# Predictions of a model fitted to DFT for possibly hypothetical materials

With ML-RPBE, we obtain for the Lu5Rh2S12(10-1) surface (No. 12) a RPBE Ead(OOH) of 3.69 eV.
With ML-r²SCAN+rVV10, we obtain for the bismuth oxyiodide monolayer/platinum (111) interface a rigid work of separation of 0.61 J/m^2.
Calculations on Ag5Al4 (No. 2) with ML-r2SCAN meta-GGA yield a predicted bandgap energy of 0.00 eV.
Calculations on ordered TiGe0.125Si0.875 (No. 2) with ML-r²SCAN, quasi-harmonic to first order yield a r2SCAN-calculated average linear thermal expansivity at T = 300 K of 8.3 ×10⁻⁶ K⁻¹.
With ML-r²SCAN+U, we obtain for Li2GaTi2IrO8 (No. 19) a me* of 4.6 mₑ.
Calculations on the Ba2Ta4Nb18SbAs2Pt4(001) surface (No. 59) with ML-RPBE yield a RPBE-calculated hydrogen adsorption energy ΔE_H* of -0.19 eV.
Calculations on Ca6Hf2Cu3Mo6O25 (Pca21) with ML-r²SCAN+U yield a formation energy of -2.56 eV per atom.
With ML-r2SCAN meta-GGA, we obtain for Ag5Si (No. 8) a predicted bandgap energy of 0.00 eV.
Calculations on LiInSe2 (No. 122) (evaluated at temperature T = 300 K) with ML-r²SCAN+rVV10 yield a lattice thermal conductivity κ_pure of isotopically pure material of 6.7 W/mK.
Calculations on Ca15Ni(O2)16 (No. 193) with ML-r2SCAN meta-GGA yield a predicted bandgap energy of 1.80 eV.
With ML-HSE06 with spin–orbit coupling, we obtain for the ZnSe1−xTex (x = 0.5)–Zn0.6875Cd0.3125S0.25Te0.75 heterointerface, coherently strained to (001)-oriented Si0.5Ge0.5 (remark: this method failed a lab check) a CBO (Zn0.6875Cd0.3125S0.25Te0.75 relative to ZnSe0.5Te0.5) of -0.22 eV.
With ML-r2SCAN meta-GGA, we obtain for Y6Ti6ZnGa10Ni3 (R-3m) a rigidity modulus of 60 GPa.
Calculations on CsNb5Se8 (No. 12) with ML-r2SCAN meta-GGA yield a ħω_p of 1.45 eV.
With ML-HSE06 with spin–orbit coupling, we obtain for the gallium phosphide–GaAs1−xPx (x = 0.6875) heterointerface, coherently strained to (110)-oriented In0.9375Ga0.0625P (remark: this method failed a lab check) a VBO (GaP relative to GaAs0.3125P0.6875) of -0.10 eV.
Calculations on CsK2TcS4 (No. 121) with ML-r2SCAN meta-GGA yield a me* of 2.08 mₑ.
With ML-DFT (PBEsol), we obtain for the HfTiC(201) surface (No. 12) a surface energy of 2.18 J/m^2.
Calculations on the Ba3Cu2Ti2(001) surface (No. 71) with ML-r2SCAN meta-GGA yield a work function Φ of 2.29 eV.
Calculations on La3Ga2CrO9 (No. 164) with ML-HSE06 hybrid DFT yield an ε_inf of 4.63.
Calculations on glassy P0.5Mg0.23B0.14Al0.13O1.885 with ML-r²SCAN+rVV10 (remark: a learned potential made the glass) yield an E_form of -2.69 eV per atom.
With ML-r2SCAN meta-GGA, we obtain for the Ba2GaPdIn4(111) surface (No. 38) a work function Φ of 3.17 eV.
With ML-r2SCAN meta-GGA, we obtain for the dilute limit of Mg doping in Cu a ΔH_sol (elemental solute reference) of 0.07 eV.
With ML-r2SCAN meta-GGA, we obtain for the neutral S vacancy (V_S) in AlGaSiS5 (No. 23) (S-rich) an energy of formation of 2.12 eV.
With ML-HSE06 with spin–orbit coupling, we obtain for the ZnxCd1−xSe (x = 0.4375)–In0.375Al0.625As0.75Sb0.25 heterointerface, coherently strained to (001)-oriented In0.75Al0.25As (remark: this method failed a lab check) a VBO (Zn0.4375Cd0.5625Se relative to In0.375Al0.625As0.75Sb0.25) of -0.84 eV.
With ML-r²SCAN+rVV10 with HSE06 band edges, we obtain for the molybdenum (100) (Im-3m)/thorium oxysulfide (001) (P4/nmm) interface (remark: this method failed a lab check) an Ec − EF at the interface of -0.18 eV.
With an ML model of the study of a defect (r²SCAN, against HSE06's band edges), we obtain for Hg in an interstitial position (Hg_i) in HfO2 (No. 137) (remark: further charges may be stable) a ΔEf of the defect at midgap under optimal growth conditions for its formation of 5.19 eV.
Calculations on KLaGe (No. 167) with ML-r2SCAN meta-GGA yield a rigidity modulus of 12.2 GPa.
With ML-r2SCAN meta-GGA, we obtain for SrIn2O4 (P21) a predicted bandgap energy of 2.01 eV.
With ML-r2SCAN meta-GGA, we obtain for the largely disordered Ir3La/a-HfSiO4 interface, with 4.5 O/nm² at the interface (remark: a learned potential made the glass; this method failed a lab check) an effective gate work function φm,eff of 4.48 eV.
With ML-r2SCAN meta-GGA, we obtain for YBiAl2O6 (No. 11) an ε_inf of 4.79.
With ML-r²SCAN on a learned potential's paths, we obtain for migration of the Y interstitial in Y5Ir2Au (No. 140) (path: the easiest) a diffusion energy barrier of 0.42 eV.
Calculations on a C antisite on the N site (C_N) in C11H19NO5 (No. 4) with ML-HSE06 hybrid DFT (remark: further charges may be stable) yield a (+1/0) donor level above the valence band of 1.29 eV.
Calculations on Ba2WO2N2 (C2/m) with ML-r2SCAN meta-GGA yield a predicted bandgap energy of 3.14 eV.